WMoS4 (P-6m2), Re on W's site / ML-r2SCAN+rVV10 with HSE06 band edges (remark: further charges may be stable) / transition level above valence band (+1/0) 0.99 eV
MgSiP2 (I-42d), Al on Mg's site / ML-r2SCAN with HSE06 band edges (remark: further charges may be stable) / transition level above valence band (+1/0) 1.95 eV
gamma-calcium orthogermanate, germanium self-interstitial (Geᵢ) / ML-HSE06 (remark: further charges may be stable) / transition level above valence band (+1/0) 3.87 eV
cadmium telluride (P6₄22), hydrogen at an interstitial site (Hᵢ) / ML-r2SCAN+rVV10 with HSE06 band edges (remark: further charges may be stable) / transition level above valence band (+1/0) 0.93 eV
Cl5 O1 Te7 W1 (Pcca), chlorine-on-oxygen antisite defect (Cl_O) / ML-r2SCAN with HSE06 band edges (remark: further charges may be stable) / transition level above valence band (+1/0) 0.86 eV
Ba2 N3 V1 (Cmce), substitutional dysprosium impurity at the barium site (Dy_Ba) / ML-r2SCAN with HSE06 band edges (remark: further charges may be stable; 4f levels left out) / transition level above valence band (+1/0) 2.37 eV
lithium borohydride monoammoniate (Pnma), boron self-interstitial (Bᵢ) / ML-r2SCAN with HSE06 band edges (remark: further charges may be stable) / transition level above valence band (+1/0) 5.02 eV
AgMg2AlTe4 (I-42m), Mg on Ag's site / ML-HSE06 (remark: further charges may be stable) / transition level above valence band (+1/0) 2.62 eV